| Formula | Space group | System | Theory | Remark | Formation energy with Fermi level at valence band top (charge 0) [eV] |
|---|---|---|---|---|---|
| SnZnAg2Te3S | Cm, No. 8 | Ag vacancy (V_Ag), at the chemical potential limit most favorable to the defect | ML-r2SCAN+rVV10 with HSE06 band edges | further charges may be stable | 0.45 |
| RuSi3P2 | P1, No. 1 | P vacancy (V_P), at the chemical potential limit most favorable to the defect | ML-r2SCAN with HSE06 band edges | further charges may be stable | 2.77 |
| Al3CuP2Se2 | P-4m2, No. 115 | Co-on-Cu substitution (Co_Cu), at the chemical potential limit most favorable to the defect | ML-r2SCAN with HSE06 band edges | further charges may be stable | 0.90 |
| HgCd2Te3 | Cc, No. 9 | Hg antisite on the Cd site (Hg_Cd), at the chemical potential limit most favorable to the defect | ML-r2SCAN+rVV10 with HSE06 band edges | further charges may be stable | 0.04 |
| In2CdSSe3 | P1, No. 1 | Se antisite on the S site (Se_S), at the chemical potential limit most favorable to the defect | ML-r2SCAN+rVV10 with HSE06 band edges | further charges may be stable | 0.00 |
| YBS3O12 | C2/c, No. 15 | Al-on-B substitution (Al_B), at the chemical potential limit most favorable to the defect | ML-r2SCAN with HSE06 band edges | further charges may be stable | 0.83 |
| AgCuInGaTe4 | I-4 | Tb on Ga's site, in the growth that favours it most | ML-r2SCAN+rVV10 with HSE06 band edges | further charges may be stable | 1.45 |
| BaSrZn2O2Se2 | P3m1 | Al on Zn's site, in the growth that favours it most | ML-r2SCAN with HSE06 band edges | further charges may be stable | 3.44 |
| Ta2FePtSn2 | I-42d | Sb on Sn's site, in the growth that favours it most | ML-r2SCAN with HSE06 band edges | further charges may be stable | 1.02 |
| gallium(III) nitride | P6_3mc, No. 186 | C-on-N substitution (C_N), at the chemical potential limit most favorable to the defect | ML-r2SCAN with HSE06 band edges | further charges may be stable | 2.56 |
| Y4Al2O9 | P21/c | Co on Y's site, in the growth that favours it most | ML-r2SCAN with HSE06 band edges | further charges may be stable | 1.82 |
| DyPS4 | I4_1/acd, No. 142 | Y-on-Dy substitution (Y_Dy), at the chemical potential limit most favorable to the defect | ML-r2SCAN with HSE06 band edges | further charges may be stable | -0.07 |